These calculated values have been blurred a little, so none is exact.

Evaluating the E<sub>seg</sub> (bulk → site) for silicon contacted by amorphous Ti<sub>0.50</sub>Si<sub>0.50</sub> (sample 9) with Sb in place of Si at site 1 of plane 4 (4 neighboring Si atoms) with approximate r2SCAN (VASP, relaxed) gives about -0.10 eV.
With the approximate r2SCAN (VASP, unrelaxed, k points: 4) functional, the E<sub>seg</sub> (bulk → site) for germanium contacted by amorphous Ti<sub>0.50</sub>Ge<sub>0.50</sub> (sample 1) with As in place of Ge at site 2 of plane 2 (4 neighboring Ge atoms) works out to about -0.5 eV.
Approximate HSE06 + SOC predicts the E<sub>seg</sub> (bulk → site) for Sn substituting for Si in atomic layer 1 of the interface between amorphous Mo<sub>0.33</sub>Si<sub>0.67</sub> and Si (site 1, coordinated by 1 Mo and 4 Si, sample 2) to be -0.33 eV.
Modelling the Se impurity occupying Si site 3 in layer 3 of an amorphous Ti<sub>0.50</sub>(Si,Ge)0.50 contact to Si<sub>0.5</sub>Ge<sub>0.5</sub> (1 Ge and 3 Si neighbors, wide sample 3) with approximate r2SCAN (VASP, relaxed), one finds that the E<sub>seg</sub> (bulk → site) is about -1.3 eV.
Approximate HSE06 + SOC | the Ga impurity occupying Si site 1 in layer 3 of an amorphous Ti<sub>0.50</sub>(Si,Ge)0.50 contact to Si<sub>0.5</sub>Ge<sub>0.5</sub> (1 Ge and 3 Si neighbors, wide sample 3) | E<sub>seg</sub> (bulk → site) | -0.1 eV
Density functional theory with approximate HSE06 + SOC puts the E<sub>seg</sub> (bulk → site) for As substituting for Si in the amorphous Ti<sub>0.50</sub>(Si,Ge)0.50 contact film on Si<sub>0.5</sub>Ge<sub>0.5</sub> (site 7 with 7 Ti, 2 Ge and 1 Si neighbors, wide sample 3) at about -1.25 eV.
For wide sample 1 of the Si/amorphous Ti<sub>0.50</sub>Si<sub>0.50</sub> interface with Sb in place of Si at site 7 of layer 2 (surrounded by 2 Ti and 4 Si), approximate HSE06 + SOC gives the E<sub>seg</sub> (bulk → site) as -0.3 eV.
The value we adopt for the approximate HSE06 + SOC E<sub>seg</sub> (bulk → site) of the S-doped Si<sub>0.5</sub>Ge<sub>0.5</sub>/a-Ti<sub>0.50</sub>(Si,Ge)0.50 junction (wide sample 6, dopant on Si site 3 in layer 3, 4 neighboring Si) is about -0.97 eV.
Property: E<sub>seg</sub> (bulk → site); system: a-Ti<sub>0.50</sub>(Si,Ge)0.50/Si<sub>0.5</sub>Ge<sub>0.5</sub> interface model 9 with In_Ge in plane 2 (site 3, first shell of 2 Ge and 2 Si); approximate r2SCAN (Ansatz, unrelaxed, spin orbit: False) value: -0.87 eV.
Next is As for Ge in the film (site 3, with 1 Ti and 3 Ge as neighbours) at a contact of amorphous Ti0.50(Si,Ge)0.50 on Si0.5Ge0.5, sample 11, where approximate r2SCAN (VASP, unrelaxed) puts the E<sub>seg</sub> (bulk → site) at -0.85 eV.
